Estimated by a model fitted to DFT

sapphire (Al2O3), P(O)–Se(O) complex
functional: estimated HSE06
remark: shallow levels aren't counted
charge-state transition level (+2/+3) referenced to the VBM: 2.1 eV

ZrO2 (P42/nmc), B migration by the interstitial mechanism, tetragonal, charge -1
functional: estimated r²SCAN
migration barrier: 1.51 eV

4H-SiC, migration of the Mn interstitial, q = 0
functional: ML-r²SCAN
migration barrier: 2.28 eV

c-BN, Si(B)–Cl(i) complex
functional: ML-estimated HSE06
E_bind for (Si(B)–Cl(i))^+2 from Si(B)^+1 + Cl(i)^+1 (positive means attraction): -0.68 eV

aluminum nitride (AlN), H(i)–K(i) complex
functional: estimated HSE06
remark: shallow levels aren't counted
charge-state transition level (0/+2) referenced to the VBM: 2.65 eV

bixbyite In2O3 (Ia-3), As on O's site next to I on O's site
functional: ML-estimated HSE06
E_bind for EF at midgap (positive means attraction): -0.26 eV

rutile SnO2, In(Sn)–In(Sn) complex
functional: surrogate HSE06
E_bind for neutral defects (positive means attraction): 0.73 eV

indium gallium zinc oxide (InGaZnO4) (P2/m), Sc(In)–Zr(Zn) complex, ordered alloy structure
functional: ML-HSE06
E_bind for EF at the CBM (positive means attraction): 0.13 eV

cubic BAs (F-43m), As on B's site next to La on B's site
functional: estimated HSE06
E_bind for (As(B)–La(B))^+2 from As(B)^+2 + La(B)^0 (positive means attraction): 0.06 eV

GaAs (F-43m), Br migration by the interstitial mechanism, zinc-blende, charge +3
functional: ML-predicted r²SCAN
migration barrier: 1.54 eV

o-HfO2 (Pca21), Mg(Hf)–Cu(i) complex
functional: ML-predicted HSE06
E_bind for (Mg(Hf)–Cu(i))^-1 from Mg(Hf)^-2 + Cu(i)^+1 (positive means attraction): 0.99 eV

Si, P(Si)–Cr(i) complex
functional: ML-predicted HSE06
E_bind for EF at the VBM (positive means attraction): -0.44 eV

ZnS (F-43m), Bi migration by the interstitial mechanism, zinc-blende, charge +1
functional: ML-r²SCAN
migration barrier: 0.86 eV

zinc-blende Si0.5Ge0.5, Se(Ge)–V(Ge) complex, ordered alloy structure
functional: ML-estimated HSE06
E_bind for (Se(Ge)–V(Ge))^0 from Se(Ge)^+1 + V(Ge)^-1 (positive means attraction): 1.73 eV

hexagonal GeO2, Mn(Ge)–Sr(Ge) complex
functional: ML-HSE06
E_bind for (Mn(Ge)–Sr(Ge))^0 from Mn(Ge)^+1 + Sr(Ge)^-1 (positive means attraction): 1.64 eV

HfZrO4 (Pc), vacancy of Hf next to a vacancy of Hf, an ordered alloy
functional: estimated HSE06
E_bind for neutral defects (positive means attraction): 1.47 eV